Surrogate-model predictions

Within surrogate r2SCAN+rVV10, the Ti(0001)/Ta3S2(010) interface is found to have a work of separation of 2.6 J/m². Within surrogate r2SCAN+rVV10, the SrZnO2(001)/BeS(111)B interface is found to have a work of separation of 1.7 J/m².